## Sc$_2$O (Fd$\bar{3}$m), (111) slab
ML-DFT-r2SCAN results
surface energy γ: 1.2 J/m^2

## NbCo$_2$Rh (P4/mmm), (100) slab
ML-DFT-r2SCAN results
surface energy γ: 2.6 J/m^2

## Rb4ThMo4O16 (C2/c), (010) surface
ML-DFT-r2SCAN results
surface energy γ: 0.3 J/m^2

## potassium lutetium double phosphate (K$_3$Lu(PO$_4$)$_2$) (P2$_1$/m), (100) slab
ML-DFT-r2SCAN results
surface energy γ: 0.4 J/m^2

## Sr$_3$Y$_2$O$_5$S (P4/mmm), (112) slab
ML-DFT-r2SCAN results
surface energy γ: 1.0 J/m^2

## K$_2$CaPbO$_4$ (P2/m), (001) slab
ML-DFT-r2SCAN results
surface energy γ: 0.7 J/m^2

## Nb3Al2 (P4/mbm), (210) surface
ML-r2SCAN+rVV10 results
surface energy γ: 2.8 J/m^2

## LaRhHg$_2$ (Cmcm), (010) slab
ML-DFT-r2SCAN results
surface energy γ: 0.8 J/m^2